Crystal	Symmetry	Functional	Modulus of elasticity in shear [GPa]
Ti3PdZn2	P4mm	ML-r²SCAN	59
monoclinic Rb2Sr2NpO6	C2/m	ML-r²SCAN	27.4